Calculated results with some random noise added

We ran approximate HSE06 hybrid DFT on a Mg–N defect pair (MgHf–NO) in ferroelectric orthorhombic hafnium dioxide (remark: the host may rearrange around Mg_Hf–N_O(+5); Mg_Hf–N_O(+5) may not be converged) and found that its (3+/5+) CTL above the VBM is 1.05 eV.